A fitted model's guesses for possibly hypothetical materials

## ZnH$_{2}$ in Pbcm
ML-r²SCAN+rVV10 results
remark: without LO-TO splitting
ω$_{max}$(Γ): 1932 cm^-1

## Mg$_{9}$Al$_{4}$Si$_{7}$Se$_{3}$S$_{8}$ in Fdd2
ML-r²SCAN+rVV10 results
remark: without LO-TO splitting
ω$_{max}$(Γ): 502 cm^-1